1. MnTi$_3$Ba$_8$Te$_4$ (R-3m): ML-r2SCAN volume 40.3 Å³/atom
2. Al3GaGe33C36 (P3m1): ML-r2SCAN volume 11.9 Å³/atom
3. CuSiAsSn (P-43m): ML-r2SCAN volume 21.8 Å³/atom
4. Os$_3$Ge$_4$P$_3$ (Im-3m): ML-r2SCAN volume 15.6 Å³/atom